Estimates from a network trained on simulations for known or invented materials (not simulated directly):

La₄CaSc₃ (space group Pmmm, #47) | ML-r2SCAN | elastic constant (C66): 24 GPa
TbWP₂ (space group Pnma, #62) | ML-r2SCAN | elastic constant (C66): 99 GPa
Sc₂Al₂FeCoPt₂ (space group Amm2, #38) | ML-r2SCAN | elastic constant (C66): 74 GPa
Ca3O2Se (space group Immm) | ML-r2SCAN+rVV10 | elastic constant (C66): 51 GPa
Ga3Rh (space group Pmmn) | ML-r2SCAN | elastic constant (C66): 42 GPa
Sr₂TiPO₆ (space group P4/mmm, #123) | ML-r2SCAN+U | elastic constant (C66): 117 GPa
Sr₂Hf₃O₈ (space group C2/m, #12) | ML-r2SCAN | elastic constant (C66): 31 GPa
La2Sc (space group I4/mmm) | ML-r2SCAN | elastic constant (C66): 16 GPa
GaCd₂Sb (space group I4̄2d, #122) | ML-r2SCAN+rVV10 | elastic constant (C66): 20 GPa
La₆Mg₅Bi (space group Cmmm, #65) | ML-r2SCAN | elastic constant (C66): 6 GPa
HgSn₂Bi₂ (space group C2/m, #12) | ML-r2SCAN+rVV10 | elastic constant (C66): 15 GPa
Sr₂SiNbO₆ (space group P4/mmm, #123) | ML-r2SCAN+U | elastic constant (C66): 114 GPa
VGeAs (space group P4/nmm) | ML-r2SCAN | elastic constant (C66): 127 GPa
strontium nickel tungstate (space group Cmc2₁, #36) | ML-r2SCAN+U | elastic constant (C66): 53 GPa
Tl₂Sr₃O₆ (space group Pbam, #55) | ML-r2SCAN | elastic constant (C66): 40 GPa
Sr₂(O₂)F₂ (space group C2/m, #12) | ML-r2SCAN | elastic constant (C66): 39 GPa